Estimates for ideal, clean interfaces

- PdGe(111) (Pnma)/Sm2O2S(0001) (P-3m1): ML-estimated r2SCAN+rVV10 (remark: this method failed a lab check: work of separation) work of separation 1.12 J/m²
- TiN(100) (Fm-3m)/InN(0001)B (P63mc): ML-estimated r2SCAN+rVV10 (remark: this method failed a lab check: work of separation) work of separation 2.57 J/m²
- Sc5Ge3(10-10) (P63/mcm)/K2SnCl6(110) (Fm-3m): ML-estimated r2SCAN+rVV10 (remark: this method failed a lab check: work of separation) work of separation 2.01 J/m²
- Nb2O5(100)/Cu(001) interface: ML-estimated r2SCAN+rVV10 (remark: this method failed a lab check: a work of adhesion's change between two substrates) work of separation 1.13 J/m²